Calculated results with some random noise added

[approximate HSE06] CaF2 (Fm-3m), complex of La in place of one Ca atom and an Y atom occupying a Ca site: +2/+1 ionization level above the VBM = 8.4 eV
[approximate HSE06] alpha-quartz GeO2 (P3121), nearest-neighbor pair of yttrium in place of one germanium atom and substitutional fluorine on the oxygen sublattice: energy of the +1/0 transition above the valence band top = 0.73 eV
[approximate HSE06] low quartz (SiO2), P_Si substitutional defect and substitutional Mg on the Si site side by side: 0/-1 thermodynamic level (from VBM) = 3.07 eV
[approximate HSE06] β-Si3N4, complex of P replacing a Si atom and Ti on the Si site: thermodynamic +1/0 level above the valence band = 2.79 eV